Machine-learning estimates, not calculations

With ML-estimated r²SCAN+rVV10, we obtain for Fm-3m LaMg<sub>3</sub> (111) on top of P6<sub>3</sub>/mmc osmium (0001) a work of separation of 3.5 J m-2.
Calculations on R-3c nickel carbide (10-14) on top of Fm-3m lanthanum bismuthide (100) with ML-estimated r²SCAN+rVV10 yield a work of separation of 2.2 J m-2.
With ML-estimated r²SCAN+rVV10, we obtain for P63/mmc Ti(0001) on P63/m PrBr3(10-10) (remark: this method failed a lab check: work of separation) a work of separation of 1 J m-2.
With ML-estimated r²SCAN+rVV10, we obtain for Ag(111) on ZnWO4(010) (wolframite structure) (remark: this method failed a lab check: a work of adhesion's change between two substrates) a work of separation of 0.6 J m-2.
Calculations on P-43m copper vanadium selenide (100) on top of P2<sub>1</sub>/c tricalcium tungstate (001) with ML-estimated r²SCAN+rVV10 yield a work of separation of 1 J m-2.
Calculations on Pmmn TaNi<sub>3</sub> (001) on top of P6<sub>3</sub>/mmc beryllium (0001) with ML-estimated r²SCAN+rVV10 yield a work of separation of 4.3 J m-2.
Calculations on P2/c zinc tungstate (010) on top of Pnma scandium aluminate (110) with ML-estimated r²SCAN+rVV10 yield a work of separation of 1 J m-2.
With ML-estimated r²SCAN+rVV10, we obtain for AgMg (110) in contact with barium tungstate (101) (remark: this method failed a lab check: a work of adhesion's change between two substrates) a work of separation of 0.5 J m-2.
Calculations on Pnma SrSnO3(001) on F-43m YPtSb(110) with ML-estimated r²SCAN+rVV10 yield a work of separation of 2 J m-2.
With ML-estimated r²SCAN+rVV10, we obtain for I4/mmm VNi<sub>3</sub> (112) on top of P6<sub>3</sub>/mmc tantalum disulfide (0001) a work of separation of 2.2 J m-2.
With ML-estimated r²SCAN+rVV10, we obtain for P4/nmm TaMoN (001) on top of I4/mmm SrGa<sub>4</sub> (103) a work of separation of 1.2 J m-2.
Calculations on Fd-3m NdPt2(100) on F-43m VFeSb(110) with ML-estimated r²SCAN+rVV10 (remark: this method failed a lab check: work of separation) yield a work of separation of 2.9 J m-2.
Calculations on P4/mmm BaNb4O6(100) on Pm-3m FeNi3(110) with ML-estimated r²SCAN+rVV10 yield a work of separation of 3.5 J m-2.
With ML-estimated r²SCAN+rVV10, we obtain for Cd(0001) on NbN(001) (rock salt structure) (remark: this method has passed no lab check, and failed one on pairs that react) a work of separation of 1.1 J m-2.
Calculations on C2/m alumina (100) on top of F-43m SiGe (110) with ML-estimated r²SCAN+rVV10 yield a work of separation of 0.3 J m-2.
With ML-estimated r²SCAN+rVV10, we obtain for Cmcm YGe (001) on top of P-6m2 tungsten mononitride (0001) a work of separation of 3.4 J m-2.
Calculations on platinum (001) in contact with niobium monoboride (010) with ML-estimated r²SCAN+rVV10 (remark: this method has passed no lab check, and failed one on pairs that react) yield a work of separation of 5.6 J m-2.
With ML-estimated r²SCAN+rVV10, we obtain for C2/m niobium diantimonide (10-1) on top of Cmcm aluminum titanate (010) (remark: this method failed a lab check: work of separation) a work of separation of 0.6 J m-2.
Calculations on R-3m PtCoO<sub>2</sub> (0001) on top of Pm-3m ZrIr<sub>3</sub> (111) with ML-estimated r²SCAN+rVV10 yield a work of separation of 6.3 J m-2.
With ML-estimated r²SCAN+rVV10, we obtain for I4/mmm SrGa<sub>4</sub> (101) on top of P6<sub>3</sub>/mmc palladium monotelluride (10-10) a work of separation of 1.1 J m-2.
Calculations on P-3m1 ThCu<sub>2</sub>P<sub>2</sub> (10-11) on top of P6<sub>3</sub>/mmc thallium indium disulfide (10-10) with ML-estimated r²SCAN+rVV10 yield a work of separation of 0.9 J m-2.
With ML-estimated r²SCAN+rVV10, we obtain for P4/mmm PdHg (101) on top of Fm-3m lead sulfide (100) (remark: this method failed a lab check: work of separation) a work of separation of 0.9 J m-2.
Calculations on Pnma Ca<sub>3</sub>SiO (001) on top of R-3 Y<sub>6</sub>WO<sub>12</sub> (01-12) with ML-estimated r²SCAN+rVV10 yield a work of separation of 1.8 J m-2.
With ML-estimated r²SCAN+rVV10, we obtain for cobalt aluminide (110) in contact with gallium nitride (10−10) (remark: this method failed its lab check) a work of separation of 2.2 J m-2.